LiDyW2O8 in P2/c
functional: ML-r2SCAN meta-GGA
Fröhlich coupling constant α for electrons: 6.1

Ga4TiO8 in C2/m, monoclinic
functional: ML-r2SCAN meta-GGA
Fröhlich coupling constant α for electrons: 4.2

Sr4Bi6O13 in Iba2
functional: ML-r2SCAN meta-GGA
Fröhlich coupling constant α for electrons: 2.57

Gd3ScO6 in R-3, rhombohedral
functional: ML-r2SCAN meta-GGA
Fröhlich coupling constant α for electrons: 2.05

Tm3CuSnS7 in P6_3, hexagonal
functional: ML-r2SCAN meta-GGA
Fröhlich coupling constant α for electrons: 1.29

CaAl6Ga6H12 in R32, rhombohedral
functional: ML-r2SCAN meta-GGA
Fröhlich coupling constant α for electrons: 1.12

K4Be3O5 in C2/c, monoclinic
functional: ML-r2SCAN meta-GGA
Fröhlich coupling constant α for electrons: 3.52

InCl3 in Fd-3m
functional: ML-r2SCAN meta-GGA
Fröhlich coupling constant α for electrons: 2.30

Ba2Sr4Mg2ZnN6 in P2, monoclinic
functional: ML-r2SCAN meta-GGA
Fröhlich coupling constant α for electrons: 1.40

K2PrCl5 in Pnma, orthorhombic
functional: ML-r²SCAN+rVV10 and r²SCAN
Fröhlich coupling constant α for electrons: 7.7

CsFeW2O8 in P-3m1, trigonal
functional: ML-r2SCAN meta-GGA
Fröhlich coupling constant α for electrons: 5.6

Na2Cr2SbS6 in P1
functional: ML-r²SCAN+rVV10 and r²SCAN
Fröhlich coupling constant α for electrons: 1.73

SnH8C6SO5 in P1, triclinic
functional: ML-r²SCAN+rVV10 and r²SCAN
Fröhlich coupling constant α for electrons: 6.4

VO(AsO4) in Cc, monoclinic
functional: ML-r2SCAN meta-GGA
Fröhlich coupling constant α for electrons: 3.59

C24H28LiN8S4Sm in I-4
functional: ML-r²SCAN+rVV10 and r²SCAN
Fröhlich coupling constant α for electrons: 4.5

Ga3MoO7 in Cmcm, orthorhombic
functional: ML-r2SCAN meta-GGA
Fröhlich coupling constant α for electrons: 2.93

Sr2GeO4 in Pbam, orthorhombic
functional: ML-r2SCAN meta-GGA
Fröhlich coupling constant α for electrons: 1.93

RaGa2S4 in Cccm, orthorhombic
functional: ML-r2SCAN meta-GGA
Fröhlich coupling constant α for electrons: 1.48

DyO(OH) in P2_1/m, monoclinic
functional: ML-r2SCAN meta-GGA
Fröhlich coupling constant α for electrons: 2.42

PbHf2O6 in R3
functional: ML-r2SCAN meta-GGA
Fröhlich coupling constant α for electrons: 1.86

ordered CuBSe0.5Te1.5 in C2, monoclinic
functional: ML-r2SCAN meta-GGA
Fröhlich coupling constant α for electrons: 0.083

Tl2PrCl5 in Pnma, orthorhombic
functional: ML-r²SCAN+rVV10 and r²SCAN
Fröhlich coupling constant α for electrons: 4.6

Al3C2N in P2/m, monoclinic
functional: ML-r2SCAN meta-GGA
Fröhlich coupling constant α for electrons: 0.78

Sr2Po2GeF16 in P1, triclinic
functional: ML-r2SCAN meta-GGA
Fröhlich coupling constant α for electrons: 10.0

Na2O in R-3m, rhombohedral
functional: ML-r2SCAN meta-GGA
Fröhlich coupling constant α for electrons: 1.90

La3CuGeSe7 in P6_3, hexagonal
functional: ML-r²SCAN+rVV10 and r²SCAN
Fröhlich coupling constant α for electrons: 1.26

SiGe3Te4S4 in P21
functional: ML-r²SCAN+rVV10 and r²SCAN
Fröhlich coupling constant α for electrons: 0.64

Gd2HgS4 in Fd-3m, cubic
functional: ML-r2SCAN meta-GGA
Fröhlich coupling constant α for electrons: 0.81

KCa(CO3)F in P-62m, hexagonal
functional: ML-r2SCAN meta-GGA
Fröhlich coupling constant α for electrons: 4.4

Dy2O3 in Pbcn, orthorhombic
functional: ML-r2SCAN meta-GGA
Fröhlich coupling constant α for electrons: 2.19

Li5ErO4 in Cc, monoclinic
functional: ML-r2SCAN meta-GGA
Fröhlich coupling constant α for electrons: 2.48

ZnC10N2H8Br2 in C2/m, monoclinic
functional: ML-r²SCAN+rVV10 and r²SCAN
Fröhlich coupling constant α for electrons: 3.69